Rough figures, taken from calculations and perturbed at random

With approximate r2SCAN, we obtain for interstitial Cu with charge +1 in LiTaO3 (R3c) (rhombohedral) a long-range migration barrier (within the (0 0 1) plane) of 0.73 eV. Calculations on diffusing Cu interstitials in the +1 charge state in bulk 2H-MoS2 with approximate HSE06 yield a migration enthalpy (within the (0 0 1) plane) of 0.04 eV. Calculations on W on Sn moving with a neighbouring V_Sn carrying total charge -2 in SnO2 (P42/mnm) (rutile) with approximate r2SCAN yield a rate-limiting migration barrier (along [0 0 1]) of 3.44 eV. Calculations on S_i in charge state +2 in rock-salt MgO with approximate r2SCAN yield a kinetic barrier to long-range diffusion (within the (1 1 1) plane) of 0.15 eV.